Rough figures, taken from calculations and perturbed at random.

The approximate r2SCAN+rVV10 with HSE06 band edges value of the valence band lineup (GeI$_{2}$ measured from SnS$_{2}$) for SnS2 on GeI2 (remark: this method failed a lab check: barrier for holes) is about 0.56 eV.
When a Bi$_{2}$Se$_{3}$/SnS heterobilayer (remark: unreliable, as it has next to no gap; this method failed a lab check: barrier for holes) is treated with approximate r2SCAN+rVV10 with HSE06 band edges, the valence band lineup (SnS measured from Bi$_{2}$Se$_{3}$) is about 1.07 eV.
Checked the approximate r2SCAN+rVV10 with HSE06 band edges valence band lineup (Bi$_{2}$Te$_{2}$S measured from HfSSe) for HfSSe on Bi2Te2S (remark: this method failed a lab check: barrier for holes) and got about 0.56 eV.
What does approximate r2SCAN+rVV10 with HSE06 band edges give for the valence band lineup (MgAl$_{2}$Se$_{4}$ measured from In$_{2}$Se$_{3}$-tet) of an In2Se3-tet/MgAl$_{2}$Se$_{4}$ heterobilayer (remark: this method failed a lab check: barrier for holes)? about 0.10 eV.
For a HfS$_{2}$/Bi$_{2}$Te$_{2}$S heterobilayer (remark: this method failed a lab check: barrier for holes), the valence band lineup (Bi$_{2}$Te$_{2}$S measured from HfS$_{2}$) at the approximate r2SCAN+rVV10 with HSE06 band edges level of theory is about 1.1 eV.
Checked the approximate r2SCAN+rVV10 with HSE06 band edges valence band lineup (MgAl$_{2}$Se$_{4}$ measured from TeO$_{2}$) for a TeO$_{2}$/MgAl$_{2}$Se$_{4}$ heterobilayer (remark: this method failed a lab check: barrier for holes) and got 1.3 eV.
For the valence band lineup (Bi$_{2}$Te$_{2}$Se measured from SnS$_{2}$) for a SnS$_{2}$/Bi$_{2}$Te$_{2}$Se heterobilayer (remark: this method failed a lab check: barrier for holes), the approximate r2SCAN+rVV10 with HSE06 band edges value is about 1.5 eV.
Our approximate r2SCAN+rVV10 with HSE06 band edges estimate of the valence band lineup (HfSe$_{2}$ measured from Mo$_{0.25}$W$_{0.75}$Se$_{2}$) for a Mo$_{x}$W$_{1-x}$Se$_{2}$ (x = 0.25)/HfSe$_{2}$ heterobilayer (remark: this method failed a lab check: barrier for holes) is about -0.17 eV.
At the approximate r2SCAN+rVV10 with HSE06 band edges level, the valence band lineup (Cu$_{2}$WS$_{4}$ measured from WSe$_{2}$) for a WSe$_{2}$/Cu$_{2}$WS$_{4}$ heterobilayer (remark: this method failed a lab check: barrier for holes) is about -0.87 eV.
The valence band lineup (antimonene measured from Bi$_{2}$Te$_{2}$Se) for a Bi$_{2}$Te$_{2}$Se/antimonene heterobilayer (remark: unreliable, as it has next to no gap; this method failed a lab check: barrier for holes), according to approximate r2SCAN+rVV10 with HSE06 band edges, is 0.88 eV.
For GeI2 on HfS3 (remark: this method failed a lab check: barrier for holes), the approximate r2SCAN+rVV10 with HSE06 band edges valence band lineup (HfS$_{3}$ measured from GeI$_{2}$) is about -0.83 eV.
The approximate r2SCAN+rVV10 with HSE06 band edges valence band lineup (BiTeBr measured from PbBi$_{2}$Te$_{4}$) for a PbBi$_{2}$Te$_{4}$/BiTeBr heterobilayer (remark: this method failed a lab check: barrier for holes) is -0.8 eV.
